Estimated by a model fitted to DFT

cubic FeRh(100)/cubic GaN(100) stack | ML-r²SCAN+rVV10 (remark: this method failed a lab check: work of separation) | work of separation 4.09 J m⁻²
C2/m NbAs2(10-1) on R-3m Ti8C5(01-12) | ML-r²SCAN+rVV10 | work of separation 2.44 J m⁻²
hexagonal SrIn₂P₂(0001)/trigonal TiS₂(0001) stack | ML-r²SCAN+rVV10 | work of separation 1.22 J m⁻²
P6/mmm NbAu2(11-20) on R-3m NaYS2(10-14) | ML-r²SCAN+rVV10 (remark: this method failed a lab check: work of separation) | work of separation 1.29 J m⁻²
Pm-3m LuMg(100) on I4/mcm CuAl2(211) | ML-r²SCAN+rVV10 | work of separation 3 J m⁻²
hexagonal WC(11-20)/cubic YNi₂(110) stack | ML-r²SCAN+rVV10 | work of separation 4.35 J m⁻²
P-3m1 PtTe2(0001) on Fm-3m Li2S(110) | ML-r²SCAN+rVV10 (remark: this method failed a lab check: work of separation) | work of separation 0.31 J m⁻²
cubic ScS(100)/tetragonal CuMnAs(100) stack | ML-r²SCAN+rVV10 | work of separation 1.34 J m⁻²
Na(110) bonded to niobium monoxide-type NbO(110) | ML-r²SCAN+rVV10 (remark: this method has passed no lab check, and failed one on pairs that react) | work of separation 1.19 J m⁻²
tetragonal CuAlS₂(101)/tetragonal Ba₂ZrO₄(110) stack | ML-r²SCAN+rVV10 | work of separation 1.24 J m⁻²
hexagonal YSi₂(10-10)/monoclinic Cu₆Sn₅(110) stack | ML-r²SCAN+rVV10 | work of separation 1.79 J m⁻²
Pnma PdGe(111) on P6/mmm YB2(10-10) | ML-r²SCAN+rVV10 | work of separation 3.07 J m⁻²